According to ML-r2SCAN with HSE06 band edges, an As atom occupying a P lattice site (As_P) in MoFe2P12 [Pbcn] (in the growth regime where the defect forms most readily) (remark: further charges may be stable) has an energy of defect formation with the Fermi level at the gap centre of 0.2 eV.